Estimated by a model fitted to DFT

According to estimated r2SCAN+rVV10, hexagonal La(0001) with a LaSn₃(111) overlayer has a work per unit area to separate the interface into two free surfaces of 2.09 J/m².

At the estimated r2SCAN+rVV10 level, PbS(100) with a NaO(101̄0) overlayer shows a work per unit area to separate the interface into two free surfaces of 0.86 J/m².

According to estimated r2SCAN+rVV10, Li₂CeP₂(101̄1) with an Au(110) overlayer (remark: this method failed a lab check: work of separation) has a work per unit area to separate the interface into two free surfaces of 1.67 J/m².

At the estimated r2SCAN+rVV10 level, P63mc Ru7B3(0001) on Im-3m Fe(110) shows a work per unit area to separate the interface into two free surfaces of 4.99 J/m².